crystal & symmetry & case & method & remark & result \\
\hline
GaP$_{1-x}$Sb$_x$ (x = 0.8125)/AlP heterojunction, pseudomorphic on GaP(001) & - & - & ML-HSE06+SOC & this method failed a lab check & CBM of the second layer relative to the first layer -0.16 eV \\
Zn$_3$RuSc$_2$ & No. 166 & - & ML-DFT-r2SCAN & - & modulus of rigidity 56 GPa \\
HfScFe2Co & F-43m & (211) surface & an ML model of the study of adsorption in HSE06+D4 (starting from r²SCAN's structures) & - & OH adsorption energy (HSE06+D4) -2.43 eV \\
Zr4Mn4Si7 & I4/mmm & neutral Mn vacancy, Mn-rich & ML-DFT-r2SCAN & - & formation energy 1.88 eV \\
amorphous Y38Si35Ta27 oxide & - & - & ML-DFT-HSE06 & a learned potential made the glass & estimated band gap E$_g$ including band-tail states 5.18 eV \\
elemental gallium (Ga) & No. 194 & Cu at infinite dilution & ML-DFT-r2SCAN & - & solution energy E$_{sol}$ (elemental solute reference) 0.25 eV \\
Li3AlS2 & P3m1 & - & ML-DFT-r2SCAN & - & hole effective mass m$_p$* 0.68 m_0 \\
film of ZrB$_2$ on 6H-SiC(0001) & - & - & ML-DFT-r2SCAN & - & interface energy 1.52 J/m2 \\
Au$_2$TlRbI$_4$ & No. 23 & - & ML-r²SCAN+rVV10 & - & hole effective mass m$_p$* 1.09 m_0 \\
SnCs$_2$As$_2$O$_6$ & No. 164 & - & ML-DFT-r2SCAN & - & hole effective mass m$_p$* 3.12 m_0 \\
ordered Cs$_{0.5}$K$_{0.5}$Te & No. 189 & - & ML-DFT-HSE06 & - & high-frequency relative permittivity 4.05 \\
Ni$_3$P(110) [I$\bar{4}$]/Cs$_2$Se$_3$(010) [Cmc2$_1$] & - & - & ML-r²SCAN+rVV10 with HSE06 band edges & this method failed a lab check & n-type Schottky barrier 0.40 eV \\
39.2ZnO-28.9GeO$_2$-28.9SnO$_2$-3.1Ga$_2$O$_3$ glass (mol%) & - & - & ML-DFT-r2SCAN & a learned potential made the glass & ε(0) 12.3 \\
NiSc$_2$Ge$_6$ & No. 12 & Sc_Ni + Ni_Sc antisite pair, charge: 0 & ML-DFT-r2SCAN & - & ΔE for site exchange of a nearby atom pair 2.43 eV \\
Na(110)/Nb$_2$O$_5$(111) interface & - & - & ML-r²SCAN+rVV10 with HSE06 band edges & - & n-type Schottky barrier 0.21 eV \\
Lu2Al2Ga4Cu5Au2 & Cmcm & - & ML-DFT-r2SCAN & - & electrical resistivity at 300 K 17.7 uOhm cm \\
Cu12Si5O16 & I23 & - & an ML model of an optimally tuned hybrid with spin-orbit coupling & - & estimated E$_g$ 3.13 eV \\
GaAs$_{1-x}$Sb$_x$ (x = 0.875)/MgSe$_{1-x}$Te$_x$ (x = 0.3125) heterojunction, pseudomorphic on GaAs(001) & - & - & ML-HSE06+SOC & this method failed a lab check & VBM of the first layer relative to the second layer 1.85 eV \\
BiPt$_7$Cr & No. 12 & - & ML-DFT-r2SCAN & - & estimated E$_g$ 0.00 eV \\
Cu$_3$Er$_2$TlS$_5$ & No. 63 & sulfur monovacancy & ML-r²SCAN with HSE06 band edges & further charges may be stable; 4f levels left out & ε(-/0) − E$_v$ 2.03 eV \\
Si/In$_x$Ga$_{1-x}$P (x = 0.3125) heterojunction, pseudomorphic on InP(001) & - & - & ML-HSE06+SOC & this method failed a lab check & CBM of the second layer relative to the first layer 0.70 eV \\
Ag3NbTeS3 & Pm & - & ML-DFT-HSE06 & - & estimated E$_g$ 1.83 eV \\
film of a-Nd$_{0.7}$Al$_{0.3}$O$_{1.09}$N$_{0.27}$ on InAs & - & - & ML-r²SCAN with hybrid band edges & a learned potential made the glass; this method failed a lab check; 4f levels left out & ΔE$_c$ (insulator minus the semiconductor) 2.79 eV \\
AlZn$_2$SiPSe$_4$ & No. 1 & selenium monovacancy & ML-DD-RSH-CAM & further charges may be stable & ε(-/0) − E$_v$ 2.39 eV \\